Surrogate-model predictions for materials that may not exist (not first-principles results).

Task: estimate the ML-r2SCAN result for Gd₂MnFe₂Co₆B₂ in Amm2.
Answer: stiffness matrix element C33 252 GPa

Task: estimate the ML-r2SCAN result for Ni₇Ge₈ in P2/m.
Answer: stiffness matrix element C33 240 GPa

Task: estimate the ML-r2SCAN result for MgNi₆P₄ in P6̄m2.
Answer: stiffness matrix element C33 259 GPa

Task: estimate the ML-r2SCAN result for LaTiCo₂Ge₂ in P3̄m1.
Answer: stiffness matrix element C33 181 GPa

Q: What does ML-r2SCAN give for Y₃Sc₁₇In₄Cu₁₆ in Cmmm?
A: The stiffness matrix element C33 is 129 GPa.

Q: What does ML-r²SCAN+rVV10 give for YTbOSe₂ in P4/nmm?
A: The stiffness matrix element C33 is 101 GPa.

Q: What does ML-r²SCAN+rVV10 give for C₁₈H₁₂ClCu₂As₄O₂ in Ama2?
A: The stiffness matrix element C33 is 29 GPa.

Task: estimate the ML-r²SCAN+rVV10 result for Sr2Te3 in P-1.
Answer: stiffness matrix element C33 57 GPa